| Formula | Space group | Theory | Result |
|---|---|---|---|
| Zn3TiSn2(PO4)6 | R3 | ML-r²SCAN+U | CBM effective mass 12.7 m0 |
| Ag(111)/single-layer GaSe junction | - | ML-r²SCAN+rVV10 | work of adhesion W_adh for rigid separation 0.50 J/m² |